Approximate values from a learned model for real and hypothetical materials

Calculations on orthorhombic Rb2Se5 in P2_12_12_1 with ML-DFT-r2SCAN yield a lattice contribution to the thermal conductivity at 300 K (directional average, single isotope per element, r2SCAN + BTE) of 0.37 W m⁻¹ K⁻¹.